Surrogate-model predictions

crystal	method	ideal work of separation [J m⁻²]
hexagonal Hf₃Al₃C₅ (0001)/tetragonal FePt (101)	surrogate r2SCAN+rVV10	3.49